Surrogate-model predictions

Pd(111) coating on VSi<sub>2</sub>(0001) (C40 type)
functional: estimated r2SCAN+rVV10
remark: this method has passed no lab check, and failed one on pairs that react
work of separation: 4.43 J/m2